Machine-learning estimates, not calculations

At the estimated r2SCAN+rVV10 level, MnSe(100) [Fm-3m] on top of Bi<sub>2</sub>GeO<sub>5</sub>(100) [Cmc2<sub>1</sub>] shows a W<sub>sep</sub> of 1.2 J/m².
According to estimated r2SCAN+rVV10, a film of Tl(0001) on C54-type TiSi<sub>2</sub>(001) (remark: this method has passed no lab check, and failed one on pairs that react) has a W<sub>sep</sub> of 1.3 J/m².
According to estimated r2SCAN+rVV10, YCo<sub>5</sub>(10-10) [P6/mmm] on top of Ho(0001) [P6<sub>3</sub>/mmc] has a W<sub>sep</sub> of 4.1 J/m².
According to estimated r2SCAN+rVV10, Cu<sub>3</sub>Al(100) [Pmmn] on top of Pt<sub>2</sub>Si(112) [I4/mmm] has a W<sub>sep</sub> of 3.1 J/m².
At the estimated r2SCAN+rVV10 level, Fm-3m Pt(110) on Pm-3m NbO(100) shows a W<sub>sep</sub> of 4.9 J/m².
According to estimated r2SCAN+rVV10, Co(0001) on MgCO3(10−14) (calcite structure) (remark: this method failed a lab check: a work of adhesion's change between two substrates) has a W<sub>sep</sub> of 0.5 J/m².
At the estimated r2SCAN+rVV10 level, P4/mmm MnIr(110) on I4/mmm Y2BiO2(101) shows a W<sub>sep</sub> of 2 J/m².
According to estimated r2SCAN+rVV10, Mg<sub>2</sub>PN<sub>3</sub>(100) [Cmc2<sub>1</sub>] on top of Al<sub>2</sub>O<sub>3</sub>(0001) [R-3c] has a W<sub>sep</sub> of 1.9 J/m².
According to estimated r2SCAN+rVV10, Ni<sub>3</sub>B(001) [Pnma] on top of Zr(10-10) [P6<sub>3</sub>/mmc] has a W<sub>sep</sub> of 5.7 J/m².
At the estimated r2SCAN+rVV10 level, RuB<sub>2</sub>(110) [Pmmn] on top of Yb(100) [Fm-3m] shows a W<sub>sep</sub> of 2.8 J/m².
At the estimated r2SCAN+rVV10 level, TaB<sub>2</sub>(10-12) [P6/mmm] on top of TiC(100) [Fm-3m] shows a W<sub>sep</sub> of 3.9 J/m².
At the estimated r2SCAN+rVV10 level, RuSb<sub>2</sub>(010) [Pnnm] on top of ThOTe(001) [P4/nmm] shows a W<sub>sep</sub> of 0.4 J/m².
According to estimated r2SCAN+rVV10, Ge(110) [Fd-3m] on top of AlInP<sub>2</sub>(112) [P-4m2] [zincblende (110)] has a W<sub>sep</sub> of 2.1 J/m².
According to estimated r2SCAN+rVV10, CoAl(110) [Pm-3m] on top of BaTiO<sub>3</sub>(110) [P4mm] (remark: this method failed a lab check: work of separation) has a W<sub>sep</sub> of 1.3 J/m².
According to estimated r2SCAN+rVV10, GaAs(110) [F-43m] on top of NdSF(001) [P4/nmm] has a W<sub>sep</sub> of 0.6 J/m².
According to estimated r2SCAN+rVV10, Fd-3m LaPt2(111) on Ibam Ba2ZnAs2(010) (remark: this method failed a lab check: work of separation) has a W<sub>sep</sub> of 1.3 J/m².
According to estimated r2SCAN+rVV10, a film of CuZn(110) on Nb<sub>2</sub>O<sub>5</sub>(100) (remark: this method failed a lab check: a work of adhesion's change between two substrates) has a W<sub>sep</sub> of 0.9 J/m².
At the estimated r2SCAN+rVV10 level, NiSi<sub>2</sub>(110) [Fm-3m] on top of Ti<sub>2</sub>GaC(0001) [P6<sub>3</sub>/mmc] shows a W<sub>sep</sub> of 4.4 J/m².
At the estimated r2SCAN+rVV10 level, LaOF(100) [P4/nmm] on top of ZnTe(100) [F-43m] shows a W<sub>sep</sub> of 0.9 J/m².
According to estimated r2SCAN+rVV10, Sc<sub>5</sub>Si<sub>3</sub>(10-10) [P6<sub>3</sub>/mcm] on top of Co<sub>2</sub>FeAl(100) [Fm-3m] has a W<sub>sep</sub> of 4.2 J/m².
At the estimated r2SCAN+rVV10 level, Cmcm NbB(111) on P-3m1 Ti2O(10-10) shows a W<sub>sep</sub> of 4.9 J/m².
At the estimated r2SCAN+rVV10 level, a film of Ru(0001) on S-terminated Ti<sub>2</sub>SC(0001) (remark: this method has passed no lab check, and failed one on pairs that react) shows a W<sub>sep</sub> of 2.5 J/m².
At the estimated r2SCAN+rVV10 level, Rh(100) [Fm-3m] on top of MnPd(110) [P4/mmm] shows a W<sub>sep</sub> of 4.2 J/m².
According to estimated r2SCAN+rVV10, TaB(010) [Cmcm] on top of Ti<sub>5</sub>Al<sub>2</sub>C<sub>3</sub>(0001) [R-3m] has a W<sub>sep</sub> of 5.4 J/m².